Approximate values from a learned model for known or invented materials (not first-principles results)

- C2/m BiS2(110) on I-42d AgGaSe2(110): ML-r2SCAN+rVV10 (remark: this method failed a lab check) ideal work of separation (W$_{sep}$) 0.65 J m-2
- cubic ZrO$_2$(111) on a ScAlN$_2$(110) [wurtzite (10-10)] substrate, lattice match 2: ML-r2SCAN+rVV10 (remark: this method failed a lab check) ideal work of separation (W$_{sep}$) 1.98 J m-2
- HfSi(001) on a ZnMoO$_4$(110) (C2/m) substrate: ML-r2SCAN+rVV10 (remark: this method failed a lab check) ideal work of separation (W$_{sep}$) 1.43 J m-2
- HoTl(110) on a CdTe(110) substrate: ML-r2SCAN+rVV10 (remark: this method failed a lab check) ideal work of separation (W$_{sep}$) 1.10 J m-2
- NiSb(10-10) on a Si(110) substrate: ML-r2SCAN+rVV10 (remark: this method failed a lab check) ideal work of separation (W$_{sep}$) 1.84 J m-2
- F-43m CdSe(111)A on P42/mnm SnO2(110), fit 2: ML-r2SCAN+rVV10 (remark: this method failed a lab check) ideal work of separation (W$_{sep}$) 0.96 J m-2
- Pr$_2$O$_2$Te(103) on a Fe(110) substrate: ML-r2SCAN+rVV10 (remark: this method failed a lab check) ideal work of separation (W$_{sep}$) 1.77 J m-2
- Li$_3$NbO$_4$(110) on a monoclinic BiVO$_4$(110) substrate: ML-r2SCAN+rVV10 (remark: this method failed a lab check) ideal work of separation (W$_{sep}$) 0.84 J m-2
- Te(10-10) on a RuSb$_2$(010) substrate: ML-r2SCAN+rVV10 (remark: this method failed a lab check) ideal work of separation (W$_{sep}$) 0.77 J m-2
- Hf$_2$Ge(211) on a LaZn(100) substrate: ML-r2SCAN+rVV10 (remark: this method failed a lab check) ideal work of separation (W$_{sep}$) 2.83 J m-2
- Mo(110) on an YOF(0001) substrate: ML-r2SCAN+rVV10 (remark: this method failed a lab check) ideal work of separation (W$_{sep}$) 0.59 J m-2
- AuI(001) on a BaSnO$_3$(110) substrate: ML-r2SCAN+rVV10 (remark: this method failed a lab check) ideal work of separation (W$_{sep}$) 0.28 J m-2
- Pb$_3$O$_4$(110) on a NaErS$_2$(10-14) substrate: ML-r2SCAN+rVV10 (remark: this method failed a lab check) ideal work of separation (W$_{sep}$) 0.54 J m-2
- tetragonal MgF2(101) on a cubic Tl2PtCl6(111) substrate: ML-r2SCAN+rVV10 (remark: this method failed a lab check) ideal work of separation (W$_{sep}$) 0.30 J m-2
- SnF$_4$(001) on a K$_2$HgO$_2$(001) substrate, lattice match 2: ML-r2SCAN+rVV10 (remark: this method failed a lab check) ideal work of separation (W$_{sep}$) 0.40 J m-2
- TaSb$_2$(20-1) on a RbI(100) substrate: ML-r2SCAN+rVV10 (remark: this method failed a lab check) ideal work of separation (W$_{sep}$) 0.26 J m-2
- Cmc21 WP2(010) on I4/mcm Nb5Ge3(101): ML-r2SCAN+rVV10 (remark: this method failed a lab check) ideal work of separation (W$_{sep}$) 3.01 J m-2
- Sn(100) on a HfSe$_3$(001) substrate: ML-r2SCAN+rVV10 (remark: this method failed a lab check) ideal work of separation (W$_{sep}$) 0.46 J m-2
- KH(110) on a cubic ZnS(100) substrate: ML-r2SCAN+rVV10 (remark: this method failed a lab check) ideal work of separation (W$_{sep}$) 1.09 J m-2
- Ba$_2$PCl(0001) on a Pt$_2$B(0001) substrate: ML-r2SCAN+rVV10 (remark: this method failed a lab check) ideal work of separation (W$_{sep}$) 1.03 J m-2
- P213 PtAl(111) on P63/mcm Ti5Si3(10-10): ML-r2SCAN+rVV10 (remark: this method failed a lab check) ideal work of separation (W$_{sep}$) 4.33 J m-2
- P42/mnm CoGa3(100) on I4/mcm Mo2B(001): ML-r2SCAN+rVV10 (remark: this method failed a lab check) ideal work of separation (W$_{sep}$) 4.10 J m-2
- Cu$_2$SnTe$_3$(010) on a PtSn$_2$(111) substrate: ML-r2SCAN+rVV10 (remark: this method failed a lab check) ideal work of separation (W$_{sep}$) 0.67 J m-2
- ErAs(100) on a Ca$_3$VN$_3$(100) substrate: ML-r2SCAN+rVV10 (remark: this method failed a lab check) ideal work of separation (W$_{sep}$) 0.87 J m-2